Surrogate-model predictions

ML-predicted HSE06 predicts that a Ca(B)-Si(B) pair in cubic BN has a binding energy (positive if bound) for neutral defects of 5.37 eV.

estimated HSE06 predicts that an As(Zr)-V(Hf) pair in HfO4Zr (Pc, monoclinic) (ordered mixed crystal) has a binding energy (positive if bound) for As(Zr)⁻ + V(Hf)⁴⁻ ⇌ (As(Zr)-V(Hf))⁵⁻ of 0.02 eV.

ML-estimated HSE06 predicts that an In(Ge)-O(Ge) pair in Ge has a binding energy (positive if bound) for neutral defects of 1.75 eV.

surrogate HSE06 gives Ag on Ti's site next to interstitial Mn in rutile TiO2 (P42/mnm) a binding energy (positive if bound) for Ag(Ti)³⁻ + Mn(i)⁴⁺ ⇌ (Ag(Ti)-Mn(i))⁺ of 1.27 eV.

ML-estimated HSE06 gives a Cl(N)-Be(i) pair in GaN a binding energy (positive if bound) for neutral defects of 0.58 eV.

ML-estimated HSE06 predicts that an Au(C)-Ti(Si) pair in 4H-CSi has a binding energy (positive if bound) for Au(C)⁺ + Ti(Si)⁰ ⇌ (Au(C)-Ti(Si))⁺ of 0.96 eV.

estimated HSE06 gives Sr on Mo's site next to interstitial Fe in 2H-MoS2 (P63/mmc) a binding energy (positive if bound) for Sr(Mo)⁻ + Fe(i)²⁺ ⇌ (Sr(Mo)-Fe(i))⁺ of 1.37 eV.

ML-predicted HSE06 predicts that Fe on Sn's site next to Zr on Sn's site in rutile SnO2 (P42/mnm) has a binding energy (positive if bound) for Fe(Sn)⁰ + Zr(Sn)⁰ ⇌ (Fe(Sn)-Zr(Sn))⁰ of 0.17 eV.